* P21/m MoTe2(001) on R3m InGaZnO4(11-20): ML-r2SCAN+rVV10 with HSE06 band edges (remark: this method failed a lab check) electron Schottky barrier 1.1 eV
* Ba₂ZnN₂(001) covered by V₆Si₅(010): ML-r2SCAN+rVV10 with HSE06 band edges (remark: this method failed a lab check) electron Schottky barrier 0.3 eV
* Cmcm YSi(001) on P63/mmc BN(0001): ML-r2SCAN+rVV10 with HSE06 band edges (remark: this method failed a lab check) electron Schottky barrier 1.4 eV
* Ba₃P₄(110) covered by Sn(100): ML-r2SCAN+rVV10 with HSE06 band edges (remark: this method failed a lab check) electron Schottky barrier 0.4 eV
* Pb₂OClF(010) covered by Pt(100): ML-r2SCAN+rVV10 with HSE06 band edges (remark: this method failed a lab check) electron Schottky barrier 1.4 eV
* trigonal La₂O₃(0001) covered by Rh(110): ML-r2SCAN+rVV10 with HSE06 band edges (remark: this method failed a lab check) electron Schottky barrier 2.5 eV
* SrTa₂O₆(101) covered by ZrRu(100): ML-r2SCAN+rVV10 with HSE06 band edges (remark: this method failed a lab check) electron Schottky barrier 0.5 eV
* SrPo(100) covered by YP(100): ML-r2SCAN+rVV10 with HSE06 band edges (remark: this method failed a lab check) electron Schottky barrier 1.3 eV
* Pnma Cr3C(011) on R-3c GaF3(0001), fit 2: ML-r2SCAN+rVV10 with HSE06 band edges (remark: this method failed a lab check) electron Schottky barrier 1.5 eV
* Fm-3m CoSi2(111) on P63/mmc Sc2O2S(0001), fit 2: ML-r2SCAN+rVV10 with HSE06 band edges (remark: this method failed a lab check) electron Schottky barrier 0.8 eV
* P4/mmm FeNi(001) on P42/mnm MnF2(100): ML-r2SCAN+rVV10 with HSE06 band edges (remark: this method failed a lab check) electron Schottky barrier 2.5 eV
* Y₂O₃(110) covered by RuB₂(001): ML-r2SCAN+rVV10 with HSE06 band edges (remark: this method failed a lab check) electron Schottky barrier 1.9 eV